- CoAg (space group Pnma), (011) slab: an ML model of the study of adsorption in HSE06 (starting from r²SCAN+rVV10's structures) E$_{ads}$(O) from HSE06 0.96 eV
- InTbSe$_{3}$ (space group R3m): ML-r2SCAN bulk modulus B 27.3 GPa
- Ga$_{2}$Cu$_{2}$Ba (space group Pnma), (013) slab: ML-r2SCAN surface energy per unit area 0.83 J/m²
- LaMg$_{10}$AsPd$_{6}$ (space group C2/m): ML-r2SCAN formation energy -0.61 eV per atom
- ScV3O9 (space group C2/c), neutral V vacancy, V-rich: ML-r2SCAN E$_{form}$ 11.63 eV
- VSr$_{2}$N$_{3}$ (space group C2/c), N monovacancy: ML-HSE06 (remark: further charges may be stable) (+/0) donor level above the valence band 2.17 eV
- GaMg$_{2}$AgTe$_{4}$ (space group I$\bar{4}$2m), Cl interstitial defect, under the most favorable growth conditions for the defect: ML-r²SCAN+rVV10 with HSE06 band edges (remark: further charges may be stable) formation energy (E$_{F}$ = E$_{g}$/2) 1.88 eV
- Zn2MoO4(TeO3) (space group P21), interstitial H: ML-r²SCAN with HSE06 band edges (remark: further charges may be stable) (+/0) donor level above the valence band 3.57 eV